Nb1 Nd1 Se4 (space group P3$_{1}$21, no. 152) | ML-r2SCAN (remark: 4f levels left out) | predicted VBM–CBM gap 0.9 eV
N2 Nb1 Ti1 (space group R$\bar{3}$m, no. 166) | ML-r2SCAN | predicted VBM–CBM gap 0.0 eV